Estimates, from a fitted model

For each compound: ML-estimated formation enthalpy [eV per atom]; ML-estimated volume per atom [Å³ per atom]
O3W2: -1.7 10.89
CdGe: 0.07 21.7
Br6K2Ta: -1.6 32.1
Ge3In2O12Sn3 (space group No. 230): -1.8 13.90
KHgBr3: -1.2 33.1
KORb: -1.2 22.8
Pt15Si4: -0.45 14.85
CePRu3O10: -2.0 11.87
EuLi3Se3: -1.6 21.4
BaO4Sm2: -3.6 16.57
DyGa2Sb: -0.65 21.8
Ag17Ge4: 0.04 16.93
CeHgO3: -2.4 14.88
AgSe: -0.10 22.7
AlN4Na4Nb: -0.8 13.74
C2O3: -1.0 12.28